Rough figures, taken from calculations and perturbed at random

Calculations on Si migration by the interstitial mechanism in HfZrO4 (space group Pc) (ordered ferroelectric, charge +4) with approximate DFT-r2SCAN yield a migration energy along [1 0 0] of 1.7 eV.

With approximate DFT-r2SCAN, we obtain for boron interstitial migration in Ru a migration energy along [0 0 1] of 1.52 eV.

With approximate DFT-r2SCAN, we obtain for $\mathrm{V_{Cu}}$-mediated $\mathrm{Nb_{Cu}}$ diffusion in Cu a migration barrier in all three dimensions of 0.89 eV.

Calculations on ruthenium interstitial migration in InP (q=+1, unpaired electrons: 3) with approximate DFT-r2SCAN (remark: The search reached its limit of time before it had tried every likely hop, so a lower path is likelier than usual) yield a migration barrier in all three dimensions of 0.83 eV.

Calculations on Cu migration by the interstitial mechanism in LiTaO3 (space group R3c) (rhombohedral, charge +2, unpaired electrons: 1) with approximate DFT-HSE06 yield a migration barrier in the (0 0 1) plane of 1.23 eV.

With approximate DFT-HSE06, we obtain for arsenic interstitial migration in MoS$_2$ (space group P6$_3$/mmc) (bulk 2H, q=0, unpaired electrons: 1) (remark: r2SCAN's barrier changed by -0.16 eV from the smaller supercell to the larger, so it may not be converged in the cell's size; By r2SCAN's final energies the form with 3 unpaired electrons is 0.04 eV lower, but its own barrier failed a test) a migration barrier in the (0 0 1) plane of 0.06 eV.

Calculations on H migration by the interstitial mechanism in HfO2 (space group Pca21) (polar orthorhombic, charge -1) with approximate DFT-HSE06 yield a migration energy along [1 0 0] of 0.8 eV.

With approximate DFT-r2SCAN, we obtain for Cr migration by the interstitial mechanism in Si2N2O (space group Cmc21) (orthorhombic, charge +1, unpaired electrons: 5) a migration energy along [0 0 1] of 0.39 eV.

Calculations on manganese interstitial migration in GaP (q=0, unpaired electrons: 3) with approximate DFT-HSE06 yield a migration barrier in all three dimensions of 0.86 eV.

With approximate DFT-HSE06, we obtain for Fe migration by the interstitial mechanism in InGaAs2 (space group P-4m2) (ordered zinc-blende, charge +1, unpaired electrons: 3) (remark: The search reached its limit of time before it had tried every likely hop, so a lower path is likelier than usual) a migration barrier in the (0 0 1) plane of 0.33 eV.

Calculations on $\mathrm{V_{B}}$-mediated $\mathrm{Mg_{B}}$ diffusion in BN (space group F$\bar{4}$3m) (zinc-blende, q=-4) with approximate DFT-r2SCAN (remark: The guest and the vacancy have formal charges of one sign, so they may repel, and be kept together only by the definition) yield a migration barrier in all three dimensions of 3.55 eV.

With approximate DFT-r2SCAN, we obtain for boron interstitial migration in La$_2$O$_3$ (space group P$\bar{3}$m1) (hexagonal, q=+3) (remark: The lowest form's or the saddle's largest moves, in the smaller cell and then in HSE06, add up to over 0.8 Å, so HSE06's value is less sure) a migration barrier in the (0 0 1) plane of 0.38 eV.

With approximate DFT-r2SCAN, we obtain for gold interstitial migration in YOF (space group R$\bar{3}$m) (rhombohedral, q=+1) a migration barrier in the (0 0 1) plane of 1.7 eV.

Calculations on Ge migration by the interstitial mechanism in ZnS (space group F-43m) (zinc-blende, charge +2) with approximate DFT-HSE06 (remark: The lowest form's or the saddle's largest moves, in the smaller cell and then in HSE06, add up to over 0.8 Å, so HSE06's value is less sure) yield a migration barrier in all three dimensions of 0.55 eV.

Calculations on hafnium interstitial migration in BeO (space group P6$_3$mc) (wurtzite, q=+2) with approximate DFT-r2SCAN yield a migration barrier in the (0 0 1) plane of 2.31 eV.

With approximate DFT-r2SCAN, we obtain for $\mathrm{V_{Mo}}$-mediated $\mathrm{Pt_{Mo}}$ diffusion in Mo a migration barrier in all three dimensions of 1.44 eV.

With approximate DFT-HSE06, we obtain for $\mathrm{V_{Ge}}$-mediated $\mathrm{Nb_{Ge}}$ diffusion in GeO$_2$ (space group P4$_2$/mnm) (rutile, q=-3) a migration energy along [0 0 1] of 4.09 eV.

With approximate DFT-r2SCAN, we obtain for titanium interstitial migration in SnO (space group P4/nmm) (tetragonal, q=+2) (remark: r2SCAN's barrier changed by +0.40 eV from the smaller supercell to the larger, so it may not be converged in the cell's size) a migration barrier in the (0 0 1) plane of 2.2 eV.

Calculations on cobalt interstitial migration in SnO$_2$ (space group P4$_2$/mnm) (rutile, q=+2, unpaired electrons: 3) with approximate DFT-r2SCAN yield a migration energy along [0 0 1] of 0.01 eV.

Calculations on manganese interstitial migration in ZnGaInO$_4$ (space group P2/m) (ordered crystalline, q=+3, unpaired electrons: 4) with approximate DFT-r2SCAN (remark: In r2SCAN a form with the displaced host atom further from the guest, or the host further rearranged, lies up to 0.1 eV below the lowest compact form) yield a migration energy along [0 1 0] of 0.92 eV.

With approximate DFT-r2SCAN, we obtain for $\mathrm{V_{Zn}}$-mediated $\mathrm{Sc_{Zn}}$ diffusion in ZnSe (q=-1) a migration barrier in all three dimensions of 0.83 eV.

With approximate DFT-r2SCAN, we obtain for Zr migration by the vacancy mechanism in CoSi2 (space group Fm-3m) (fluorite-type, on Co's site, paired with a vacancy of Co) a migration barrier in all three dimensions of 2.31 eV.

With approximate DFT-r2SCAN, we obtain for Cu migration by the interstitial mechanism in ZrO2 (space group P21/c) (monoclinic, charge +2, unpaired electrons: 1) a migration barrier in all three dimensions of 2.86 eV.

With approximate DFT-HSE06, we obtain for $\mathrm{V_{Ge}}$-mediated $\mathrm{Ga_{Ge}}$ diffusion in Ge (q=-2, unpaired electrons: 1) (remark: The final single points moved r2SCAN's barrier by -0.14 eV, so it depends on the k-points, or on which electronic state a run finds; At the lowest form or the saddle a carrier is only weakly bound, and spreads over much of the supercell; The program warned of excitonic_instability at the lowest form or on the highest hop, so an electronic state may not be the lowest) a migration barrier in all three dimensions of 0.91 eV.